By comparison, the ML-estimated hardness H of Ta₀.₇₅Hf₀.₂₅C₀.₉₆ is 2166 HV.